Surrogate-model predictions

wurtzite ZnO, nearest-neighbor pair of Mn at a Zn site and C substituting for Zn / ML-predicted HSE06 (remark: shallow levels aren't counted) / E_C − ε(+2/+1) 0.36 eV
silicon, single Cl interstitial next to an interstitial H atom / estimated HSE06 / binding energy evaluated at the valence band's top 0.13 eV